Approximate values from a learned model for possibly hypothetical materials

ML-r2SCAN+rVV10 predicts that RbLiMg2Zn2P2S2 (space group P-43m) (at 300 K) has an isotopically pure κph of 3.9 W/m-K.

ML-r2SCAN+rVV10 predicts that Be2GeAs2Te (space group I-4m2) (temperature: 300) has an isotopically pure average lattice thermal conductivity at room temperature (r2SCAN, BTE) of 64 W/m-K.